All results below come from a machine-learned surrogate that estimates what the named method would give; none is a calculation or measurement. Some random noise has been added.

For the pairing energy (isolated neutral defects minus neutral pair, positive if bound) of one In atom in place of a host Ge atom and one Nb atom in place of a host Ge atom in adjacent positions in the germanium lattice, estimated HSE06 yields 0.79 eV.
This section concerns an interstitial Co atom trapped by the vacancy-centred AsV cluster in germanium (remark: all defects neutral), whose binding energy of the added interstitial in estimated HSE06 is 3.4 eV.
Our estimated r2SCAN estimate of the relaxed separation energy per unit area for NiAl(110) in contact with baddeleyite-type HfO2(111) across an interface containing Cr at a dose of 2.1e14 cm^-2 (remark: not checked against measurements) is 0.7 J/m².
This section concerns a pair of adjacent defects in SiGe comprising S occupying one Si site and Ga occupying one Ge site, whose pair binding energy (energy of the isolated neutral defects minus that of the neutral pair) in estimated HSE06 is 1.92 eV.
With exchange and correlation described by estimated r2SCAN, the dopant segregation energy (best interface site relative to the semiconductor interior, negative if the interface is preferred) for As at a site normally held by Si sitting between the HfGe (FeB type) film and the SiGe(001) surface (remark: an idealized interface) is -1.11 eV.
The estimated r2SCAN number for the segregation energy per atom (most stable interface position minus a position inside the semiconductor) of a substitutional Al atom at the interface of Ge(111) with an overlayer of PdGe (remark: an idealized interface) is about -1.3 eV.
The estimated HSE06 number for the defect binding energy (pair and separate parts all uncharged, positive means bound) of the nearest-neighbour configuration of the B_Cd substitutional defect and Sb on the Te sublattice in zinc-blende CdTe is 1.8 eV.
This section concerns the first-neighbour pair formed by Y at a site normally held by Mg and one H atom in place of a host O atom in rock-salt MgO, whose complex binding energy (sum of the two neutral formation energies minus that of the neutral pair) in estimated HSE06 is 3.1 eV.
Property: pair binding energy; system: substitutional Mn on the Ge site as a nearest neighbour of a substitutional Ti atom in germanium (remark: all defects neutral); estimated HSE06 value: 1.3 eV.
This section concerns the As-on-Si substitution at the interface of Gd on Si(001) (remark: an idealized interface), whose segregation energy (energy change on moving the dopant from inside the semiconductor to its most stable interface site) in estimated r2SCAN is about -2.8 eV.
